NbC(100)/monolayer InSe
functional: ML-r²SCAN+rVV10
unrelaxed work of separation: 0.53 J/m²

monolayer WS2 on PdBi2
functional: ML-r²SCAN+rVV10
unrelaxed work of separation: 0.34 J/m²

Pt3Sn(111)/monolayer WSe2
functional: ML-r²SCAN+rVV10
unrelaxed work of separation: 0.79 J/m²

NiTe2/monolayer BiOI
functional: ML-r²SCAN+rVV10
unrelaxed work of separation: 0.24 J/m²

Ir(110)/monolayer HfSe2
functional: ML-r²SCAN+rVV10
unrelaxed work of separation: 1.63 J/m²

ZrSiTe/monolayer ZrSe2
functional: ML-r²SCAN+rVV10
unrelaxed work of separation: 0.27 J/m²

monolayer GaS on ZrSiTe
functional: ML-r²SCAN+rVV10
unrelaxed work of separation: 0.24 J/m²

monolayer WSi2N4 on RuO2(110)
functional: ML-r²SCAN+rVV10
unrelaxed work of separation: 0.41 J/m²

monolayer GaTe on Pt3Sn(111)
functional: ML-r²SCAN+rVV10
unrelaxed work of separation: 0.92 J/m²

monolayer h-BN on Ag(111)
functional: ML-r²SCAN+rVV10
unrelaxed work of separation: 0.41 J/m²

monolayer Sb2Te3 on Pd(100)
functional: ML-r²SCAN+rVV10
unrelaxed work of separation: 2.36 J/m²

Pd(110)/monolayer WSSe (S side down)
functional: ML-r²SCAN+rVV10
unrelaxed work of separation: 1.51 J/m²

NiTe2/monolayer GeS
functional: ML-r²SCAN+rVV10
unrelaxed work of separation: 0.36 J/m²

monolayer MoTe2 on Zn(10-10)
functional: ML-r²SCAN+rVV10
unrelaxed work of separation: 0.43 J/m²

VSe2/monolayer ZrSe2
functional: ML-r²SCAN+rVV10
unrelaxed work of separation: 0.27 J/m²

Al(100)/monolayer SnO
functional: ML-r²SCAN+rVV10
unrelaxed work of separation: 0.51 J/m²